Crystal, Symmetry, Theory, Cohesive energy per atom with spin-orbit coupling (SOC) [eV per atom]
Sn4V3Mo4, C2/m, ML-r²SCAN, 4.42
LaGdCu2O2Se2, P4mm, ML-r²SCAN, 5.44
Ca2RhIrSi2, Ibam, ML-r²SCAN, 5.09
YIrPtGe2, P4/nmm, ML-r²SCAN, 5.56